# Values estimated by a neural network for known or invented materials

ML-r²SCAN run on Tm₂N (I-4m2, #119) finished: mean linear CTE at 300 K = 7 ppm/K